Note: every value here is a machine-learned estimate of the named method's result; none was calculated or measured. Some random noise has been added.

Q: What is the surrogate HSE06 sequential binding energy (energy with which the preformed neutral cluster holds one further neutral interstitial) for the defect in diamond-cubic germanium (Fd3̄m) made by adding a single copper interstitial to a cluster of two Mg substituted next to a vacancy? A: about 1.9 eV.
The value we adopt for the surrogate HSE06 binding energy (positive if they attract) (between neutral defects) of a vacancy of Ge next to Te on Ge's site in diamond-cubic Ge (Fd-3m) is 2.51 eV.
Here the complex binding energy (positive = bound) for neutral defects for Au on Si's site next to C on Si's site in diamond cubic Si (Fd-3m) is given by surrogate HSE06 as about 0.0 eV.
For a single Zn2SeV defect in Si-I, the surrogate HSE06 overall cluster binding energy (all species neutral, positive when more stable than the fully separated parts) is 6.2 eV.
For the binding energy (positive if they attract) (between neutral defects) of a Ni–Ta defect pair (Ni_Si–Ta_i) in zinc-blende Si0.5Ge0.5 (ordered alloy structure), surrogate HSE06 yields 2.7 eV.
Here the E_b (positive if bound) for neutral defects for Li on Ge's site next to Ta on Ge's site in diamond-cubic Ge (Fd-3m) is given by surrogate HSE06 as about 2.2 eV.
With the surrogate HSE06 functional, the association energy (neutral defects, positive means attraction) for Ga on Si's site next to interstitial B in diamond cubic Si (Fd-3m) works out to 1.85 eV.
What does surrogate HSE06 give for the trapping energy (energy released when the neutral cluster binds one more neutral interstitial) of an extra vanadium atom between lattice sites added to a vacancy with four Al on neighbouring lattice sites in diamond cubic Si (Fd-3m)? 2.1 eV.
The surrogate HSE06 data give the interstitial detachment energy (cost of moving the added interstitial far from the cluster, all species neutral) for copper at an interstitial site attached to a vacancy whose nearest neighbours include four Al in silicon as about 1.6 eV.
If surrogate HSE06 is used for a defect pair of a B substitutional and a Hf substitutional in diamond cubic elemental silicon (No. 227), the resulting binding energy Eb (neutral pair from neutral constituents, positive means attraction) is about 0.63 eV.
The surrogate HSE06 functional places the total binding energy for a cluster of one Zn and one Te substituted next to a vacancy in diamond-cubic Ge (Fd-3m) (remark: all defects neutral) at about 3.5 eV.
We consider La on Ge's site next to W on Ge's site in diamond-cubic Ge (Fd-3m), for which the surrogate HSE06 binding energy (positive if they attract) (between neutral defects) is 2.08 eV.
In the surrogate HSE06 description of a nearest-neighbor $\mathrm{Co_{i}}$–$\mathrm{H_{i}}$ pair in zinc-blende Si$_{0.5}$Ge$_{0.5}$ (F$\bar{4}$3m, ordered alloy), the binding energy E$_{b}$ (energy cost of separating the pair) for neutral defects is 1.63 eV.
As for As on Si's site next to Nb on Ge's site in zinc-blende SiGe (F-43m, an ordered alloy), the binding energy of the complex (positive = bound) for neutral pair from neutral constituents with surrogate HSE06 comes out at 1.1 eV.
Property: Eb (positive means attraction) for neutral defects; system: As on Ge's site next to Pt on Si's site in zinc-blende SiGe (F-43m, an ordered alloy); surrogate HSE06 value: about 1.63 eV.
For the Zn_i–Sc_i complex in diamond cubic silicon (No. 227), we find the surrogate HSE06 Eb (neutral defects, energy released on pairing) to be 0.99 eV.
Method: surrogate HSE06; property: pairing energy for neutral pair from neutral constituents (positive if bound); structure: Al on Si's site next to interstitial Al in diamond cubic Si (Fd-3m); value: 1.99 eV.
